Neural-network predictions for known or invented materials (not first-principles results).

[ML-r2SCAN shifted to the HSE06 gap] bismuth(III) phosphate (BiPO4) in I4_1/a, #88: optical birefringence (λ → ∞) = 0.0268
[ML-r2SCAN shifted to the HSE06 gap] Ag2Hg2O4Sr in P4/nbm, #125: optical birefringence (λ → ∞) = 0.143
[ML-r2SCAN+rVV10 shifted to the HSE06 gap] Ba3CaI8 in R3m, #160: optical birefringence (λ → ∞) = 0.0113
[ML-r2SCAN+rVV10 shifted to the HSE06 gap] K3NpS8Sc3 in R-3m, #166: optical birefringence (λ → ∞) = 0.182